Estimates from a network trained on simulations for materials that may not exist (not calculations)

compound	functional	free energy of segregation to grain boundaries [eV]
Cr dissolved in Co (hcp) at 550 K	ML-r2SCAN	-0.18